Machine-learning estimates, not calculations

diamond-cubic C, interstitial Be (Be_i) diffusion, q=+2 by ML-estimated r2SCAN → migration barrier 1.25 eV
anatase (O2Ti), Zr dopant on a Ti site next to interstitial vanadium by surrogate HSE06 → E_bind (Fermi level at the host's own trapped hole's level, isolated defects minus complex) 0.03 eV
monoclinic HfO2 (P21/c), interstitial Cu next to interstitial O by ML-predicted HSE06 (remark: shallow levels aren't counted) → transition level (-/3-) above Ev 5.25 eV
cubic O3Y2 (Ia-3), (Al_Y–Mg_Y) defect complex by ML-HSE06 (remark: shallow levels aren't counted) → donor level (+/0) above Ev 1.17 eV
SiC (F-43m), Ni migration by the vacancy mechanism, 3C, on Si's site, paired with a vacancy of Si, charge +1 by ML-r2SCAN → migration barrier 5.15 eV
wurtzite AlN (P63mc), Cl on N's site next to Sc on Al's site by estimated HSE06 (remark: shallow levels aren't counted) → donor level (+/0) above Ev 4.78 eV
GaN, (Ca_Ga–Zr_Ga) defect complex by estimated HSE06 → E_bind (Ca_Ga⁰ + Zr_Ga⁺ ⇌ (Ca_Ga–Zr_Ga)⁺, isolated defects minus complex) 0.22 eV
wurtzite BeO (P63mc), (Hf_Be–Zn_Be) defect complex by ML-predicted HSE06 → E_bind (Hf_Be⁰ + Zn_Be²⁻ ⇌ (Hf_Be–Zn_Be)²⁻, isolated defects minus complex) 1.78 eV
zircon-type O4SiZr, (La_Si–Ta_Zr) defect complex by ML-HSE06 → E_bind (La_Si⁺ + Ta_Zr⁺ ⇌ (La_Si–Ta_Zr)²⁺, isolated defects minus complex) 0.25 eV
α-quartz O2Si, (Ba_Si–F_O) defect complex by ML-estimated HSE06 → E_bind (Ba_Si²⁻ + F_O⁻ ⇌ (Ba_Si–F_O)³⁻, isolated defects minus complex) 0.19 eV
hexagonal La2O3, interstitial Zr (Zr_i) diffusion, q=+2 by surrogate HSE06 → migration barrier 1.54 eV
zinc-blende AlAs (F-43m), Be on Al's site next to Re on Al's site by surrogate HSE06 → E_bind (Be_Al⁻ + Re_Al⁰ ⇌ (Be_Al–Re_Al)⁻, isolated defects minus complex) 0.07 eV
β-Ga2O3, (B_Ga–Mg_Ga) defect complex by ML-estimated HSE06 → E_bind (B_Ga⁺ + Mg_Ga⁰ ⇌ (B_Ga–Mg_Ga)⁺, isolated defects minus complex) 0.58 eV
θ-Al2O3, interstitial Cr (Cr_i) diffusion, q=+1 by ML-HSE06 → migration barrier 0.4 eV
NiSi2 (Fm-3m), Ge migration by the vacancy mechanism, fluorite-type, on Si's site, paired with a vacancy of Si by estimated r2SCAN → migration barrier 1.78 eV
ZrO2 (P42/nmc), C migration by the vacancy mechanism, tetragonal, on Zr's site, paired with a vacancy of Zr, charge -4 by ML-r2SCAN → migration barrier 2.96 eV
AsGa, (N_As–Sr_Ga) defect complex by ML-HSE06 → E_bind (N_As⁰ + Sr_Ga⁰ ⇌ (N_As–Sr_Ga)⁰, isolated defects minus complex) 0.96 eV
GaP, (Se_P–Sr_Ga) defect complex by ML-HSE06 → E_bind (EF at midgap, isolated defects minus complex) 0.63 eV
tetragonal OSn, interstitial Co (Co_i) diffusion, q=+2 by surrogate r2SCAN → migration barrier 0.63 eV
argutite (GeO2), (Li_Ge–Zn_Ge) defect complex by surrogate HSE06 (remark: shallow levels aren't counted) → triple acceptor level (2-/3-) below Ec 1.77 eV
rhombohedral AlLaO3 (R-3c), (Ca_La–Sc_La) defect complex by surrogate HSE06 → E_bind (neutral pair from neutral constituents, isolated defects minus complex) 0.18 eV
GaInO4Zn (P2/m), (Ta_Ga–H_i) defect complex, an ordered alloy by ML-estimated HSE06 → E_bind (EF at the VBM, isolated defects minus complex) -0.48 eV
cassiterite (O2Sn), (Cu_Sn–Zn_Sn) defect complex by estimated HSE06 (remark: shallow levels aren't counted) → triple acceptor level (2-/3-) below Ec 0.83 eV
Ge, (Zn_Ge–V_Ge) defect complex by surrogate HSE06 → E_bind (Zn_Ge²⁻ + V_Ge⁰ + h⁺ ⇌ (Zn_Ge–V_Ge)⁻, isolated defects minus complex) 1.28 eV